# A fitted model's guesses for known or invented materials

Within ML-r2SCAN, orthorhombic Cu$_{4}$NiSi$_{3}$ (space group Immm) is found to have a highest plasma frequency ω$_{p}$ in any direction of 6.5 eV.